About these data: all values are estimated by a machine-learned model of the named method and are neither calculated nor measured. Some random noise has been added.

This section concerns a vacancy of Cu next to Hf on Cu's site in Cu2O (Pn-3m), whose pairing energy for neutral defects (positive = bound) in estimated HSE06 hybrid DFT is 3.5 eV.
The estimated HSE06 hybrid DFT prediction for the pair dissociation energy (energy needed to split the neutral pair into isolated neutral defects) of nitrogen on the S sublattice and an extra tungsten atom on the monolayer on neighbouring sites in ML MoS2 is 2.6 eV.
If you need the pairwise binding energy for the nearest-neighbour configuration of an extra tungsten atom on the monolayer and a single tellurium atom replacing Se in ML MoSe2 (remark: all defects neutral), estimated HSE06 hybrid DFT gives 0.74 eV.
Going by estimated HSE06 hybrid DFT, the complex binding energy (> 0 is attractive) for neutral defects for the complex formed by a niobium-for-calcium substitution and a silicon-for-fluorine substitution in cubic calcium difluoride should be 2.92 eV.
The estimated HSE06 hybrid DFT pair binding energy (> 0 is attractive) for neutral defects for F on O's site next to Te on O's site in theta-Al2O3 (C2/m) is 0.01 eV.
If estimated HSE06 hybrid DFT is used for a pair made of C substituting for Zn and As substituting for Te in zinc blende ZnTe, the resulting E_bind for neutral pair from neutral constituents (> 0 is attractive) is about 2.0 eV.
What does estimated HSE06 hybrid DFT give for the binding energy (positive if they attract) (between neutral defects) of P on Se's site next to interstitial Co in zinc-blende ZnSe (F-43m)? about 2.86 eV.
Next is H on O's site next to Ta on Zn's site in wurtzite ZnO (P63mc), where estimated HSE06 hybrid DFT puts the binding energy (positive if they attract) (between neutral defects) at about -0.37 eV.
